# Approximate values from a learned model (not first-principles results)

ML-DFT-r2SCAN run on potassium barium titanium oxide K₄BaTi₄O₁₀ (C2/c) finished: hole effective mass mp* = 5.6 m_0
ML-r2SCAN+rVV10 run on a-C₁₇Fe₃₆N₂₄Si₂₃ (2.394 g/cc) (remark: a learned potential made the glass) finished: Young's modulus = 181 GPa
ML-DFT-r2SCAN run on holmium rhodium gold oxide HoRh₇Au₄O₁₈ (R3), for T = 300 K finished: lattice thermal conductivity without isotope scattering = 10.8 W/mK
ML-r2SCAN with hybrid band edges run on interface between a-B₀.₈Ga₀.₂O₁.₅ and 4H-SiC (remark: a learned potential made the glass; this method failed a lab check) finished: conduction-edge offset (B₀.₈Ga₀.₂O₁.₅ minus 4H-SiC) = 2.15 eV
ML-DFT-r2SCAN run on BaCa₆Mg₂Te₈S₇ (P2₁/c) finished: electronic contribution to the dielectric constant from r2SCAN = 8.4
ML-r2SCAN+rVV10 run on (021)-oriented Ba₂Ca₂ZnSiNi₂ surface (Pm) finished: workfunction = 2.44 eV
ML-DFT-HSE06 run on CsAlCd₂Se₃S (C2) finished: optical permittivity ε_opt = 4.64
ML-DFT-HSE06 run on Li4Y3BiS8 (R-3m), (10-14) surface, from the bulk band edges finished: VBM depth below vacuum = 5.52 eV
ML-DFT-r2SCAN run on magnesium zinc cadmium telluride MgZn₃Cd₁₄Te₁₈ (Aem2), (010) facet finished: VBM depth below vacuum = 5.53 eV
ML-DFT-r2SCAN run on ScAgZn4 (P6/mmm) finished: bulk modulus B0 = 92 GPa
ML-DFT-r2SCAN run on Ba₅Al₂AsPt₂ (P3m1) finished: heat of formation = -0.81 eV/atom
ML-DFT-r2SCAN run on InAlAs₂ (001)/VSn₂ interface finished: specific interfacial energy = 0.72 J/m2
ML-PBE0 run on Na₆Li₈Nb₂GeO₁₄ (R-3) (remark: without LO-TO splitting) finished: highest optical phonon frequency at Γ = 772 cm⁻¹
ML-DFT-r2SCAN run on O-terminated diamond (001)/YZn₃ interface finished: specific interfacial energy = -4.21 J/m2
ML-DFT-r2SCAN run on BiMo2P2O9 (P21) finished: estimated band gap Eg = 1.45 eV
ML-DFT-PBEsol run on MoC (P-6m2), (10-10) surface finished: surface energy σ = 3.53 J/m2